# Estimates from a network trained on simulations for real and hypothetical materials (not calculations)

monoclinic BiF<sub>8</sub>Ir [P2<sub>1</sub>/m] / ML-r2SCAN+U / transverse wave speed c<sub>T</sub> 1.47 km/s
Ba4Zn2Sb2Rh4Pb [R-3m] / ML-r2SCAN+rVV10 / unscreened plasma energy of the conduction electrons 2.63 eV
orthorhombic Al<sub>2</sub>PPd [Cmcm] / ML-r2SCAN / imaginary part of the interband dielectric function at 1.5 eV 14.8
tetragonal Hf<sub>4</sub>Ir<sub>5</sub>Mg [P4/mmm] / ML-r2SCAN / C44 80.8 GPa